Estimates, from a fitted model

Each compound, then its ML-estimated direct gap [eV]
BaHo2Se4 2.30
In$_{2.045}$Cr$_{0.04}$S$_3$ 2.32
Ni$_{0.4}$Cr$_{0.6}$WO$_4$ 2.40
C$_2$P$_2$O 3.45
BaSiPdO4 2.95